Output of a DFT surrogate for real and hypothetical materials:

Compound	Symmetry	Case	Theory	Remark	Result
CeO2	Fm-3m	substitutional Tm impurity at the Ce site, under the most favorable growth conditions for the defect	ML-r²SCAN with HSE06 band edges	further charges may be stable	formation energy (E_F = E_g/2) 0.76 eV
CuBS2	P-4m2	Cu vacancy, under the most favorable growth conditions for the defect	ML-r²SCAN+rVV10 with HSE06 band edges	further charges may be stable	formation energy (E_F = E_g/2) -0.52 eV
NiSi64	R-3m	substitutional Li impurity at the Ni site	an ML model of the study of a defect (r²SCAN, against HSE06's band edges)	further charges may be stable	ΔE_f of the defect at midgap under optimal growth conditions for its formation 0.66 eV
AgAu3V4O16	P-1	substitutional Sr impurity at the Ag site	an ML model of the study of a defect (r²SCAN+rVV10, against HSE06's band edges)	further charges may be stable	ΔE_f of the defect at midgap under optimal growth conditions for its formation 1.64 eV
Mg2TiV3O9	I41/amd	O interstitial	an ML model of the study of a defect (r²SCAN, against HSE06's band edges)	further charges may be stable	ΔE_f of the defect at midgap under optimal growth conditions for its formation 2.36 eV
RbCu2VS4	Ama2	substitutional Si impurity at the vanadium site, under the most favorable growth conditions for the defect	ML-r²SCAN with HSE06 band edges	further charges may be stable	formation energy (E_F = E_g/2) 0.43 eV
TlAlCO	P63mc	substitutional Pb impurity at the Tl site, under the most favorable growth conditions for the defect	ML-r²SCAN with HSE06 band edges	further charges may be stable	formation energy (E_F = E_g/2) 0.48 eV
CsAgZnGeP4	I-4	Ge vacancy, under the most favorable growth conditions for the defect	ML-r²SCAN+rVV10 with HSE06 band edges	further charges may be stable	formation energy (E_F = E_g/2) 1.76 eV
Cu2InAlTe4	I-4	substitutional Fe impurity at the Al site	an ML model of the study of a defect (r²SCAN+rVV10, against HSE06's band edges)	further charges may be stable	ΔE_f of the defect at midgap under optimal growth conditions for its formation 0.16 eV
Ra2Zr7O16	R-3	Hf on Zr's site, in the growth that favours it most	ML-r²SCAN with HSE06 band edges	further charges may be stable	formation energy (E_F = E_g/2) -0.10 eV
Mg2Ni3O8	C2/m	substitutional Al impurity at the Ni site	an ML model of the study of a defect (r²SCAN, against HSE06's band edges)	further charges may be stable	ΔE_f of the defect at midgap under optimal growth conditions for its formation 1.19 eV
WTeO6	Amm2	substitutional Sb impurity at the Te site	an ML model of the study of a defect (r²SCAN, against HSE06's band edges)	further charges may be stable	ΔE_f of the defect at midgap under optimal growth conditions for its formation 1.25 eV
Ga4Sb3As	I-42m	interstitial H	an ML model of the study of a defect (r²SCAN+rVV10, against HSE06's band edges)	further charges may be stable	ΔE_f of the defect at midgap under optimal growth conditions for its formation 1.99 eV
Ca3VSnBN5	R3c	N vacancy, in the growth that favours it most	ML-r²SCAN with HSE06 band edges	further charges may be stable	formation energy (E_F = E_g/2) 1.29 eV
MgHgSe2	C2/m	Hg vacancy, in the growth that favours it most	ML-r²SCAN+rVV10 with HSE06 band edges	further charges may be stable	formation energy (E_F = E_g/2) 1.15 eV
GeS2	I41/acd	substitutional Cl impurity at the S site, under the most favorable growth conditions for the defect	ML-r²SCAN+rVV10 with HSE06 band edges	further charges may be stable	formation energy (E_F = E_g/2) 1.03 eV
MgGa2Se2S2	R-3m	substitutional Cr impurity at the Ga site, under the most favorable growth conditions for the defect	ML-r²SCAN+rVV10 with HSE06 band edges	further charges may be stable	formation energy (E_F = E_g/2) 1.03 eV
Ca2Ge	Pnma	interstitial Ca, in the growth that favours it most	ML-r²SCAN with HSE06 band edges	further charges may be stable	formation energy (E_F = E_g/2) 2.45 eV
CsK(SH)2	Pm	H vacancy, under the most favorable growth conditions for the defect	ML-r²SCAN+rVV10 with HSE06 band edges	further charges may be stable	formation energy (E_F = E_g/2) 0.70 eV
SrTiTeO5	Pc	Te vacancy, under the most favorable growth conditions for the defect	ML-r²SCAN with HSE06 band edges	further charges may be stable	formation energy (E_F = E_g/2) 3.33 eV
Bi2Ge3O9	P63/m	substitutional Al impurity at the Ge site, under the most favorable growth conditions for the defect	ML-r²SCAN with HSE06 band edges	further charges may be stable	formation energy (E_F = E_g/2) 0.20 eV
CaTe	P3221	substitutional Li impurity at the Ca site, under the most favorable growth conditions for the defect	ML-r²SCAN+rVV10 with HSE06 band edges	further charges may be stable	formation energy (E_F = E_g/2) 0.03 eV
ZnAl3ON3	P1	Pt on Al's site	an ML model of the study of a defect (r²SCAN, against HSE06's band edges)	further charges may be stable	ΔE_f of the defect at midgap under optimal growth conditions for its formation 6.96 eV
Sr4Nb2O9	P63/m	interstitial H, in the growth that favours it most	ML-r²SCAN with HSE06 band edges	further charges may be stable	formation energy (E_F = E_g/2) 0.55 eV